These calculated values have been blurred a little, so none is exact.

Within approximate r²SCAN, the free energy change per solute atom on segregation from the bulk to grain boundaries for Mo alloyed with Ti (T = 550 K) comes to 0.11 eV.
System: a defect pair of a germanium substitutional on zirconium and a germanium substitutional on zirconium (GeZr–GeZr) in m-ZrO₂; functional: approximate HSE06; binding energy for neutral defects (positive means attraction): about 0.5 eV.
The predicted ΔE_v (PbFI relative to Mg(OH)₂) for Mg(OH)2 on PbFI (remark: this method failed a lab check: barrier for holes), using approximate r2SCAN+rVV10 with HSE06 band edges, is about -1.24 eV.
In approximate HSE06, the binding energy for Fermi level at the host's own trapped hole's level (positive means attraction) associated with a defect pair of a carbon substitutional on oxygen and an aluminum substitutional on gallium (CO–AlGa) in β-Ga₂O₃ (C2/m, #12) (remark: Al_Ga–C_O(+4) has rearranged away from the named sites; C_O(+5) may not be converged) is -0.4 eV.
In the approximate HSE06+SOC description of ZnS0.375Te0.625/Hg0.625Zn0.375Se on InP(001), the ΔE_v (ZnS₀.₃₇₅Te₀.₆₂₅ relative to Hg₀.₆₂₅Zn₀.₃₇₅Se) is about 0.18 eV.
For a defect pair of an interstitial hydrogen atom and a magnesium substitutional on titanium (Hᵢ–Mg_Ti) in rutile TiO₂ (P4₂/mnm, #136) (remark: sensitive to the host's soft mode), the metastable charge-state transition level (0/-) referenced to the VBM expected from approximate HSE06 is 0.49 eV.
For the binding energy for neutral defects (positive means attraction) of a defect pair of a nitrogen substitutional on oxygen and a nitrogen substitutional on oxygen (NO–NO) in α-SnO, approximate HSE06 yields -0.41 eV.
